amorphous Co77Ta10Bi7Nb6 oxide by ML-r²SCAN+rVV10 (remark: a learned potential made the glass) -> density 6.33 g/cm³
amorphous S0.63Ge0.25Te0.12 by ML-r²SCAN+rVV10 (remark: a learned potential made the glass) -> density 3.04 g/cm³
amorphous Ta0.74Ni0.26 by ML-r2SCAN (remark: a learned potential made the glass) -> density 15.21 g/cm³
amorphous Si49Al31Ge14B6 oxynitride with 40% N by ML-r²SCAN+rVV10 (remark: a learned potential made the glass) -> density 3.07 g/cm³
amorphous Al0.61Ta0.25La0.14O1.75 by ML-r²SCAN+rVV10 (remark: a learned potential made the glass) -> density 5.33 g/cm³
amorphous Se0.53Si0.42Ge0.05 by ML-r²SCAN+rVV10 (remark: a learned potential made the glass) -> density 3.37 g/cm³
amorphous Ta66B34 oxide by ML-r²SCAN+rVV10 (remark: a learned potential made the glass) -> density 6.05 g/cm³
amorphous Sn0.53In0.17La0.15Si0.15O1.84 by ML-r²SCAN+rVV10 (remark: a learned potential made the glass) -> density 6.01 g/cm³
amorphous Sr84Zn16 oxide by ML-r²SCAN+rVV10 (remark: a learned potential made the glass) -> density 4.56 g/cm³
amorphous Hf0.7Sr0.27Ta0.03O1.75 by ML-r²SCAN+rVV10 (remark: a learned potential made the glass) -> density 7.96 g/cm³
amorphous La0.68Al0.23Si0.09O1.54 by ML-r²SCAN+rVV10 (remark: a learned potential made the glass) -> density 5.46 g/cm³
amorphous Co0.84P0.08Sc0.08 by ML-r2SCAN (remark: a learned potential made the glass) -> density 7.86 g/cm³
amorphous aluminum titanium boron oxynitride (Al0.53Ti0.29B0.18O1.116N0.352) by ML-r²SCAN+rVV10 (remark: a learned potential made the glass) -> density 3.26 g/cm³
amorphous As0.54S0.25In0.21 by ML-r²SCAN+rVV10 (remark: a learned potential made the glass) -> density 4.82 g/cm³
amorphous Al35B33Si18P14 oxide by ML-r²SCAN+rVV10 (remark: a learned potential made the glass) -> density 2.30 g/cm³
amorphous Te0.38Se0.29As0.27Sb0.06 by ML-r²SCAN+rVV10 (remark: a learned potential made the glass) -> density 5.14 g/cm³
amorphous B0.47Fe0.46Na0.07 by ML-r2SCAN (remark: a learned potential made the glass) -> density 5.76 g/cm³
amorphous S0.86As0.14 by ML-r²SCAN+rVV10 (remark: a learned potential made the glass) -> density 2.33 g/cm³
amorphous Fe0.77Si0.15B0.08 by ML-r2SCAN (remark: a learned potential made the glass) -> density 7.04 g/cm³
amorphous Co0.68Mg0.2Hf0.12 by ML-r2SCAN (remark: a learned potential made the glass) -> density 8.10 g/cm³
amorphous Si75Zr25 oxynitride with 39% N by ML-r²SCAN+rVV10 (remark: a learned potential made the glass) -> density 3.39 g/cm³
amorphous N81Bi19 oxide by ML-r²SCAN+rVV10 (remark: a learned potential made the glass) -> density 4.47 g/cm³
amorphous W0.86Ni0.14 by ML-r2SCAN (remark: a learned potential made the glass) -> density 16.65 g/cm³
amorphous Sn14Ge12Te74 by ML-r²SCAN+rVV10 (remark: a learned potential made the glass) -> density 5.75 g/cm³
amorphous Si44Al40Y16 oxynitride with 25% N by ML-r²SCAN+rVV10 (remark: a learned potential made the glass) -> density 3.31 g/cm³
amorphous La30Sn5Se65 by ML-r²SCAN+rVV10 (remark: a learned potential made the glass) -> density 5.72 g/cm³
a-(SiO2)0.925(La2O3)0.075 by ML-r²SCAN+rVV10 (remark: a learned potential made the glass) -> density 2.87 g/cm³
amorphous Si73Ge14Zr13 oxide by ML-r²SCAN+rVV10 (remark: a learned potential made the glass) -> density 2.74 g/cm³
amorphous Sn0.47In0.43W0.1O1.89 by ML-r²SCAN+rVV10 (remark: a learned potential made the glass) -> density 6.78 g/cm³
amorphous Si68Zr21Al11 oxynitride with 22% N by ML-r²SCAN+rVV10 (remark: a learned potential made the glass) -> density 3.17 g/cm³
amorphous Fe87Zr13 oxynitride with 76% N by ML-r²SCAN+rVV10 (remark: a learned potential made the glass) -> density 5.57 g/cm³
amorphous Ti0.65Ca0.16Al0.1Fe0.09 by ML-r2SCAN (remark: a learned potential made the glass) -> density 3.74 g/cm³